- Hf4Ti3O14 (Fd-3m), (331) surface, from the bulk band edges: ML-r2SCAN E_vac − E_VBM 6.95 eV
- Cd3Te2S (I4/mmm): ML-r2SCAN+rVV10 (remark: without LO-TO splitting) maximum zone-center phonon frequency (no LO-TO splitting) 231 cm⁻¹
- Ba2(C3H2O6)3·6H2O (R32): ML-HSE06 predicted energy gap 5.71 eV
- (101)-oriented NaBiWMoO8 surface (I-4): ML-r2SCAN E_vac − E_VBM 6.65 eV
- Sc2Ir3Si5 (Ibam): ML-r2SCAN plasma energy ħω_p 2.42 eV
- RbNaLi4VSbS8 (P-42m): ML-r2SCAN+rVV10 bulk modulus K 22.8 GPa
- non-crystalline SiBCaOx (Si:B:Ca = 51:37:12): ML-r2SCAN with HSE06's shift (remark: a learned potential made the glass; this method failed a lab check) predicted Tauc gap 7.28 eV
- non-crystalline La-Al-W-O-N (cation ratio La:Al:W = 78:17:5, N/(N+O) = 0.28): ML-r2SCAN+rVV10 (remark: a learned potential made the glass) density (d) 5.97 g cm⁻³